## ordered W0.25Mo0.75 (space group P6_3/mmc), (11-24) surface
ML-RPBE results
ΔE_H (RPBE): -0.66 eV

## Si2Zr2N (space group P4/mmm), (001) surface
ML-RPBE results
ΔE_S (RPBE): -1.08 eV

## Pt2Sb3S (space group P-3m1), (0001) surface
ML-r2SCAN meta-GGA results
r2SCAN-calculated oxygen adsorption energy ΔE_O: 1.27 eV

## SGaSn (space group Pnma), (101) surface
ML-RPBE results
ΔE_H (RPBE): 0.28 eV

## La2ZnTiO6 (space group P2_1/c), (010) surface
an ML model of the study of adsorption in HSE06+D4 (starting from r2SCAN's structures) results
ΔE_ads(OH) at the HSE06-D4 level: 1.01 eV

## Li6InBi11 (space group Cm), (130) surface
ML-RPBE results
HCOO adsorption energy (RPBE): -1.67 eV

## NaSc5N5 (space group C2), (011) surface
ML-r2SCAN meta-GGA results
ΔE_COOH* (r2SCAN): -2.50 eV

## Sc6MgAl3 (space group P2_1/m), (001) surface
ML-r2SCAN meta-GGA results
r2SCAN-calculated sulfur adsorption energy ΔE_S: -3.82 eV

## Y2Ga3Si2 (space group C2/m), (021) surface
ML-RPBE results
ΔE_S (RPBE): -1.71 eV

## MnFeSe (space group P-62m), (11-21) surface
ML-r2SCAN meta-GGA results
r2SCAN-calculated oxygen adsorption energy ΔE_O: -0.71 eV

## Sm3Al6SiNi3Ir9 (space group P6/mmm), (10-11) surface
ML-RPBE results
CO adsorption energy (RPBE): -2.02 eV

## CdCa3O4 (space group R-3m), (01-12) surface
an ML model of the study of adsorption in HSE06+D4 (starting from r2SCAN's structures) results
HSE06-D4 Ead of F: 0.37 eV

## SrPt3Si (space group P4_2/mmc), (101) surface
ML-RPBE results
ΔE_O (RPBE): 0.22 eV

## GeTiO4 (space group P2/c), (010) surface
an ML model of the study of adsorption in HSE06 (starting from r2SCAN's structures) results
DFT-HSE06 adsorption energy of atomic hydrogen: -0.04 eV

## ErCo3Si2 (space group P63/mmc), (10-10) surface
ML-RPBE results
ΔE_N (RPBE): -0.96 eV

## PaCr2Si3Pd6 (space group P4mm), (110) surface
an ML model of the study of adsorption in HSE06+D4 (starting from r2SCAN's structures) results
ΔE_ads(OH) at the HSE06-D4 level: -1.59 eV

## VRh5Al4 (space group P4/mmm), (001) surface
ML-RPBE results
ΔE_O (RPBE): -0.66 eV

## LiPd2Te (space group Fm-3m), (100) surface
an ML model of the study of adsorption in HSE06+D4 (starting from r2SCAN's structures) results
HSE06-D4 Ead of H: -0.22 eV

## TmCuGa (space group Fmm2), (100) surface
ML-RPBE results
ΔE_C (RPBE): 2.08 eV

## Ni2Te3Se (space group C2/m), (11-3) surface
ML-RPBE results
ΔE_H (RPBE): 0.31 eV

## In3Fe3AgPt3O16 (space group P2/m), (100) surface
ML-RPBE results
ΔE_Cl (RPBE): 0.02 eV

## ordered CuGaGe0.5Sn0.5S4 (space group C2), (10-1) surface
an ML model of the study of adsorption in HSE06 (starting from r2SCAN's structures) results
DFT-HSE06 adsorption energy of atomic sulfur: 0.44 eV

## Cu2HgAsO3S (space group Cm), (010) surface
ML-RPBE results
ΔE_H (RPBE): 0.01 eV

## SrP5 (space group P2_1), (10-2) surface
ML-RPBE results
ΔE_C (RPBE): 3.45 eV